Values estimated by a neural network for real and hypothetical materials (not simulated directly)

- Sc6IrTe2 [P-62m]: ML-r2SCAN λ_dip (reflectance) 457 nm
- ZnSi7Ge4As4 [P2], Co on Si's site: ML-r2SCAN, against HSE06's band edges distance of the deepest charge transition level from the closer band edge 0.440 eV